Surrogate-model predictions for real and hypothetical materials:

With ML-r2SCAN, we obtain for the (110) surface of CoNi3H8 in Pm-3m a ΔE_F* (r2SCAN) of -0.67 eV.

With ML-r2SCAN+rVV10, we obtain for a film of hexagonal NbN(10-10) on orthorhombic Pd3B(010) (remark: this method failed a lab check) a work of separation of 2.17 J/m2.